# Learned estimates of DFT results for real and hypothetical materials (not calculations)

Task: estimate the ML-r²SCAN+rVV10 result for orthorhombic CsH (caesium hydride) [Cmcm].
Answer: electron mass (along c) 0.46 m_e